{"formula": "PtSn2", "sg": "I4/mcm", "case": "(101) surface", "xc": "ML-PBEsol", "surface formation energy [J m⁻²]": 0.6}
{"formula": "trigonal LiCuRh2S4(10-12) surface", "sg": "P-3m1", "xc": "ML-r2SCAN", "surface formation energy [J m⁻²]": 0.8}